At the ML-HSE06 + spin-orbit coupling level, the In0.375Ga0.625As0.5625Sb0.4375/Hg0.5Cd0.25Mg0.25Se heterojunction, pseudomorphic on GaSb(001) shows a predicted second layer's gap of 0.90 eV.
According to ML-r²SCAN with HSE06 band edges, Si on B's site in Ba3(BO3)As (P63/mmc) (in the growth that favours it most) (remark: further charges may be stable) has a formation energy with Fermi level at valence band top (charge 0) of 1.65 eV.
According to ML-r²SCAN+rVV10, Ba4Dy2O18Sb3Se4Ta3 (P312, trigonal) has an electron mass (in the ab plane) of 0.84 m_e.
At the ML-r²SCAN with HSE06 band edges level, Cl on Te's site in ZnTe (F-43m) (in the growth that favours it most) (remark: further charges may be stable) shows a formation energy with Fermi level at valence band top (charge 0) of 2.04 eV.